According to ML-r2SCAN meta-GGA, the a-Al₂O₃/crystalline Hf₃ZrC₄ interface, with 2 O/nm² at the interface (remark: a learned potential made the glass; this method failed a lab check) has an EWF of 3.65 eV.

According to ML-r2SCAN meta-GGA, the a-Al₂O₃/crystalline Lu₃Mg interface (remark: a learned potential made the glass; this method failed a lab check) has an EWF of 3.32 eV.

At the ML-r2SCAN meta-GGA level, the a-ZrO₂/NiY interface (remark: a learned potential made the glass; this method failed a lab check) shows an EWF of 3.58 eV.

At the ML-r2SCAN meta-GGA level, the a-Al₂O₃/crystalline HfMoC₂ interface (remark: a learned potential made the glass; this method failed a lab check) shows an EWF of 3.92 eV.

According to ML-r2SCAN meta-GGA, the a-ZrO₂/crystalline Zr₃Hf interface (remark: a learned potential made the glass; this method failed a lab check) has an EWF of 3.57 eV.

At the ML-r2SCAN meta-GGA level, the a-ZrO₂/Ir₃Ru interface, with 4.5 O/nm² at the interface (remark: a learned potential made the glass; this method failed a lab check) shows an EWF of 5.32 eV.

At the ML-r2SCAN meta-GGA level, the a-HfO₂/W₃Zr interface, with 4.5 O/nm² at the interface (remark: a learned potential made the glass; this method failed a lab check) shows an EWF of 3.89 eV.

According to ML-r2SCAN meta-GGA, Ir3Ni on amorphous SiO2 (remark: a learned potential made the glass; this method failed a lab check) has an EWF of 4.79 eV.

According to ML-r2SCAN meta-GGA, the a-Al₂O₃/MgRu interface, with 4.5 O/nm² at the interface (remark: a learned potential made the glass; this method failed a lab check) has an EWF of 3.67 eV.

At the ML-r2SCAN meta-GGA level, the a-Al₂O₃/BaMg interface (remark: a learned potential made the glass; this method failed a lab check) shows an EWF of 3.26 eV.

According to ML-r2SCAN meta-GGA, the a-Al₂O₃/largely disordered Tl₃Pb interface (remark: a learned potential made the glass; this method failed a lab check) has an EWF of 3.82 eV.

According to ML-r2SCAN meta-GGA, the a-ZrO₂/MnPt interface (remark: a learned potential made the glass; this method failed a lab check) has an EWF of 4.60 eV.

According to ML-r2SCAN meta-GGA, the a-Al₂O₃/crystalline Zr₃Mo interface (remark: a learned potential made the glass; this method failed a lab check) has an EWF of 3.63 eV.

According to ML-r2SCAN meta-GGA, FePd on amorphous ZrO2 with 2 O/nm² between them (remark: a learned potential made the glass; this method failed a lab check) has an EWF of 4.74 eV.

At the ML-r2SCAN meta-GGA level, the a-HfO₂/largely disordered BeMn interface, with 2 O/nm² at the interface (remark: a learned potential made the glass; this method failed a lab check) shows an EWF of 3.93 eV.

According to ML-r2SCAN meta-GGA, Zr3In on amorphous ZrO2 (remark: a learned potential made the glass; this method failed a lab check) has an EWF of 3.69 eV.